Approximate values: calculated results with some random noise added.

Within approximate dielectric-dependent hybrid+SOC, the conduction band step from Ba0.5Sr0.5Sn0.5Ti0.5O3 to KTaO3 for the Ba0.5Sr0.5Sn0.5Ti0.5O3–KTaO3 heterointerface on a (001) KTaO3 substrate (remark: this method failed a lab check: barrier for electrons) comes to about -1.36 eV.
The short answer is that the approximate r2SCAN metastable (2−/3−) level relative to the valence band maximum for a complex of C on the Si site and a vacant Si site (CSi–VSi) in beta-Si3N4 (remark: the host may rearrange around C_Si–v_Si(-2); C_Si–v_Si can rearrange into a lower defect) is about 2.19 eV.
Next is As- or P-site Sb at the In0.5Ga0.5P-on-GaAs(001) interface (1.56×10¹⁴ atoms/cm²), where approximate r2SCAN puts the ΔE_seg (In0.5Ga0.5P bulk → interface) at -0.10 eV.
If approximate r2SCAN is used for a complex of a substitutional C dopant and a substitutional Si dopant (CGe–SiGe) in diamond-cubic Ge, the resulting lowest energy found at a separation of 5.68 Å relative to the nearest-neighbor pair (charge state 0) is 0.10 eV.
According to approximate r2SCAN, the lowest site segregation energy ΔE_seg for the Ti host with Br solute at T = 750 K equals -1.2 eV.
The approximate r2SCAN prediction for the highest saddle-point energy for solute jumps of diffusion of the Hf_Ga-Va_Ga complex in zinc-blende GaSb (2- charge state) (remark: At the lowest form or the saddle a carrier is only weakly bound, and spreads over much of the supercell) is 1.2 eV.
As for Zr migration by the interstitial mechanism in Al2O3 (C2/m, θ-phase, charge +2), the 3D migration energy Em (upper bound) with approximate r2SCAN comes out at about 2.45 eV.
For a system consisting of a complex of C on the O site and Zr on the Ga site (CO–ZrGa) in monoclinic Ga2O3 (remark: C_O–Zr_Ga(+5) has rearranged away from the named sites; C_O–Zr_Ga(+5) may not be converged; C_O–Zr_Ga(+4) has rearranged away from the named sites; C_O–Zr_Ga(+4) may not be converged), the approximate r2SCAN (5+/4+) level relative to the valence band maximum is 1.17 eV.
The approximate r2SCAN+rVV10 result for the interface separation energy of P-3m1 Ag2F(01-11) on Fm-3m NaH(100) (remark: this method failed a lab check: work of separation) is about 1.02 J/m2.
In the approximate r2SCAN description of a crystalline Zr3NbC4/amorphous ZrO2 stack (remark: a learned potential made the glass), the unrelaxed work of separation is about 1.96 J/m2.
Q: What is the approximate HSE06 (+/2−) level's depth below the conduction band minimum for a complex of a vacant O site and a vacant Si site (VO–VSi) in zircon (ZrSiO4) (remark: the host may rearrange around v_O–v_Si(+1); v_O–v_Si can rearrange into a lower defect)? A: 4.16 eV.
